{"formula": "CeAu4Ni2", "sg": "I4/mmm", "case": "(001) surface", "xc": "ML-RPBE", "E_ads(H) from RPBE [eV]": 0.14}
{"formula": "MgCoIn(111) slab", "sg": "No. 47", "xc": "ML-RPBE", "RPBE-calculated adsorption energy E_ads for OH [eV]": -0.90}
{"formula": "TlAs4Te5S3(40-1) slab", "sg": "No. 8", "xc": "an ML model of the study of adsorption in HSE06 (starting from r2SCAN's structures)", "H adsorption energy (HSE06) [eV]": 0.07}
{"formula": "YPdGa6", "sg": "P4/mmm", "case": "(001) surface", "xc": "an ML model of the study of adsorption in HSE06 (starting from r2SCAN's structures)", "energy of adsorption of OH from the Heyd–Scuseria–Ernzerhof (HSE06) functional [eV]": -0.97}
{"formula": "Nb3Te8(10-11) slab", "sg": "No. 148", "xc": "ML-RPBE", "RPBE-calculated adsorption energy E_ads for OOH [eV]": 3.74}
{"formula": "VNi5(40-1) slab", "sg": "No. 12", "xc": "ML-r2SCAN", "r²SCAN adsorption energy of O [eV]": -1.42}
{"formula": "HgZn3Te4(120) slab", "sg": "No. 31", "xc": "ML-RPBE", "E_ads(H) from RPBE [eV]": 1.39}
{"formula": "Y2In5SnBi3Au10(001) slab", "sg": "No. 123", "xc": "an ML model of the study of adsorption in HSE06 (starting from r2SCAN's structures)", "F adsorption energy (HSE06) [eV]": -0.04}
{"formula": "Ag4Pd3Ga(001) slab", "sg": "No. 71", "xc": "ML-RPBE", "E_ads(S) from RPBE [eV]": -0.56}
{"formula": "TcNi7(100) slab", "sg": "No. 225", "xc": "an ML model of the study of adsorption in HSE06+D4 (starting from r2SCAN's structures)", "E_ads(H) from HSE06+D4 [eV]": -0.93}
{"formula": "CuSn(0001) slab", "sg": "No. 194", "xc": "ML-r2SCAN", "r²SCAN adsorption energy of H [eV]": 0.01}
{"formula": "face-centered cubic palladium(111) slab", "xc": "ML-r2SCAN", "r²SCAN adsorption energy of S [eV]": -1.88}